Approximate values: calculated results with some random noise added.

The approximate HSE prediction for the double acceptor level (−/2−) below Ec of a vacancy of F next to a vacancy of F in CaF2 (Fm-3m) (remark: at or just beyond a band edge in HSE06) is about -0.6 eV.
Density functional theory with approximate HSE puts the double acceptor level (−/2−) below Ec for a complex of substitutional Hf on the Si site and substitutional C on the O site in low quartz (silicon dioxide) (remark: C_O–Hf_Si(-1) has rearranged away from the named sites; C_O–Hf_Si(-2) has rearranged away from the named sites) at 2.82 eV.
For the triple acceptor level (2−/3−) below Ec of a zinc divacancy in cubic zinc telluride (ZnTe) (F4̄3m) (remark: v_Zn–v_Zn can rearrange into a lower defect), approximate HSE yields about 0.88 eV.
In the case of C on Al's site next to a vacancy of Al in α-Al2O3 (R-3c) (remark: C_Al–v_Al(-3) may not be converged), the triple acceptor level (2−/3−) below Ec from approximate HSE is about 1.78 eV.
For reference, the approximate HSE double donor level (2+/+) below Ec for a complex of substitutional Sn on the In site and substitutional Si on the In site in cubic indium(III) phosphide (F4̄3m) (remark: at or just beyond a band edge in HSE06) is about -0.36 eV.
For a complex of substitutional Sn on the Hf site and substitutional Nb on the Hf site in baddeleyite-type hafnium dioxide, the transition level (0/2−) below Ec at the approximate HSE level of theory is 1.22 eV.
With exchange and correlation described by approximate HSE, the donor level (+/0) below Ec for substitutional Mg on the Sc site in cubic scandium(III) oxide (remark: the host may rearrange around Mg_Sc(+1)) is about 5.34 eV.
Approximate HSE | a complex of a La vacancy and substitutional F on the O site in hexagonal lanthanum(III) oxide (remark: F_O–v_La can rearrange into a lower defect) | transition level (3−/4−) below Ec | -0.51 eV
Our approximate HSE estimate of the transition level (2+/0) below Ec for an oxygen divacancy in low quartz (silicon dioxide) (remark: v_O–v_O(+2) may not be converged) is about 4.98 eV.
